Estimated by a model fitted to DFT

ML-estimated DFT-HSE06 gives the complex formed by phosphorus incorporated on the oxygen sublattice and interstitial hydrogen in monoclinic HfO2 in No. 14 a pairing energy (isolated defects minus complex) for neutral defects of 4.22 eV.

ML-DFT-HSE06 gives the complex formed by boron incorporated on the silicon sublattice and zinc incorporated on the carbon sublattice in 4H-SiC a pairing energy (isolated defects minus complex) for EF at the CBM of -0.6 eV.